Machine-learning estimates for known or invented materials (not first-principles results)

Fe$_4$Ti$_2$ScGe$_4$ in Immm, orthorhombic / ML-r2SCAN / formation energy -0.4 eV per atom
a-HfO$_2$ with an AlW overlayer, interfacial oxygen 4.5 nm⁻² / ML-r2SCAN (remark: a learned potential made the glass; this method failed a lab check) / effective work function 3.8 eV
amorphous Cr95Pb5 oxynitride with 10% N / ML-r2SCAN with HSE06's shift (remark: a learned potential made the glass; this method failed a lab check) / estimated Tauc gap 3.6 eV
β-(In$_{0.125}$Ga$_{0.875}$)$_2$O$_3$/β-Al$_{0.5}$In$_{0.5}$GaO$_3$ heterojunction on β-Al$_{0.25}$In$_{0.25}$Ga$_{1.5}$O$_3$(010) / an ML model of a dielectric-dependent hybrid+SOC (remark: this method failed a lab check) / hole barrier from the first layer into the second -0.2 eV
RuAl(110) on N-ended Ta2N(−12−11) (ε-Fe2N structure) / ML-r2SCAN+rVV10 (remark: this method failed a lab check) / work of separation 3.7 J/m²
β-(In$_{0.125}$Ga$_{0.875}$)$_2$O$_3$/β-(Al$_{0.75}$In$_{0.25}$)$_2$O$_3$ heterojunction on β-In$_{0.25}$Ga$_{1.75}$O$_3$(010) / an ML model of a dielectric-dependent hybrid+SOC (remark: this method failed a lab check) / electron barrier from the first layer into the second 1.0 eV
Ga$_4$Ti$_2$Sr in Immm, orthorhombic / ML-r2SCAN / plasma frequency 2.4 eV
amorphous Ti0.8Zr0.2O2 on InSb / ML-r2SCAN with hybrid band edges (remark: a learned potential made the glass; this method failed a lab check) / electron barrier 1.8 eV
a-Ga–Ge–Se–S (6 at.% Ga, 14 at.% Ge, 14 at.% Se and 66 at.% S) / ML-HSE06 (remark: a learned potential made the glass) / estimated gap without tail states 2.6 eV
Sm$_3$Cr$_2$Ge$_3$ in Amm2, orthorhombic / ML-r2SCAN / formation energy -0.7 eV per atom
Zn$_9$Ru$_2$La$_3$ in Immm, orthorhombic / ML-r2SCAN / plasma frequency 2.9 eV
Cu$_2$Pt$_6$Fe in P4$_2$/mnm, tetragonal / ML-r2SCAN / estimated band gap 0.0 eV